Neural-network predictions for known or invented materials (not first-principles results):

Compound & Functional & W$_{ad}$ (unrelaxed) [J m-2] \\
\hline
Al(110) contact to 1L-α-In$_2$Se$_3$ (tetrahedral In down) & ML-r2SCAN+rVV10 & 0.71 \\
Ti$_2$CCl$_2$ contact to 1L-GaTe & ML-r2SCAN+rVV10 & 0.21 \\